Crystal & Method & Interface dipole [eV] \\
\hline
monoclinic InTaO4(010) on top of tetragonal CaMoO4(101) & ML-r2SCAN+rVV10 & 1.10 \\
C2/m Ta2Te3(20-1) on I41/amd YPO4(100) & ML-r2SCAN+rVV10 & -0.15 \\
Pnnm RuAs2(010) on R-3m Cs2O(0001) & ML-r2SCAN+rVV10 & 3.15 \\
trigonal SrZn2P2(0001) on top of tetragonal Ga2AsP(100) [zincblende (110)] & ML-r2SCAN+rVV10 & -0.39 \\
monoclinic HfSe3(001) on top of tetragonal Ba2SnO4(001) & ML-r2SCAN+rVV10 & 1.00 \\
Pm-3m YZn(100) on Fm-3m BaO(100), fit 2 & ML-r2SCAN+rVV10 & 2.69 \\
Pnma BaI2(100) on Fm-3m Rb2S(111) & ML-r2SCAN+rVV10 & 0.74 \\
tetragonal CaO2(001) on top of tetragonal PrOBr(001), lattice match 2 & ML-r2SCAN+rVV10 & 0.02 \\
Fm-3m GeTe(111) on Fm-3m RbI(100) & ML-r2SCAN+rVV10 & 0.62 \\
trigonal BaMg2As2(0001) on top of tetragonal ZnF2(110) & ML-r2SCAN+rVV10 & -1.28 \\
cubic NaCl(110) on top of cubic YN(100), lattice match 2 & ML-r2SCAN+rVV10 & -0.15 \\
monoclinic BiVO4(010) on top of half-Heusler DyNiSb(100) & ML-r2SCAN+rVV10 & 1.13 \\
3C-Ag(100) on top of PuBr3-type DyCl3(010) & ML-r2SCAN+rVV10 & 0.35 \\
orthorhombic LaInO3(100) on top of rhombohedral AgScO2(01-12), lattice match 3 & ML-r2SCAN+rVV10 & -0.22 \\
marcasite-type OsSb2(110) on top of hexagonal AlN(11-20) & ML-r2SCAN+rVV10 & 0.28 \\
rhombohedral SrCeN2(10-14) on top of cubic SrO(100), lattice match 2 & ML-r2SCAN+rVV10 & 0.51 \\
rhombohedral MoS2(0001) on top of Ca3NbN3(100) [Cmcm] & ML-r2SCAN+rVV10 & 2.33 \\
hexagonal CdSe(10-10) on top of cubic Mg2Ge(110) & ML-r2SCAN+rVV10 & 0.71 \\
B32 LiGa(111) on top of hexagonal K3As(0001) & ML-r2SCAN+rVV10 & 1.47 \\
rhombohedral MgPSe3(0001) on top of trigonal La2O3(0001) & ML-r2SCAN+rVV10 & -0.20 \\
tetragonal Na2HgO2(001) on top of cubic GeTe(100) & ML-r2SCAN+rVV10 & -0.60 \\
tetragonal PdSe(110) on top of cubic Si(100) & ML-r2SCAN+rVV10 & 0.55 \\
marcasite-type OsSb2(110) on top of wurtzite-kesterite Ag2ZnSnS4(010) & ML-r2SCAN+rVV10 & -0.83 \\
monoclinic NbAs2(20-1) on top of cubic Ge(110) & ML-r2SCAN+rVV10 & 0.43 \\
tetragonal CuInSe2(110) on top of cubic Si(110) & ML-r2SCAN+rVV10 & -0.36 \\
tetragonal ZnF2(100) on top of rhombohedral RbHoSe2(10-14) & ML-r2SCAN+rVV10 & 1.15 \\
tetragonal TaAs(101) on top of hexagonal MoSe2(0001) & ML-r2SCAN+rVV10 & 0.09 \\
C2/m Sb2AsS2(20-1) on P63mc GaN(10-10), fit 2 & ML-r2SCAN+rVV10 & -0.24 \\
A-Nd2O3(0001) on top of cubic SrF2(110), lattice match 2 & ML-r2SCAN+rVV10 & 1.30 \\
C2/m Ni3Sn4(100) on F-43m CdS(111)A & ML-r2SCAN+rVV10 & -0.31 \\
cubic BaSe(100) on top of hexagonal GaN(10-10) & ML-r2SCAN+rVV10 & -1.38 \\
trigonal MgCl2(0001) on top of cubic Ge(110) & ML-r2SCAN+rVV10 & -0.16 \\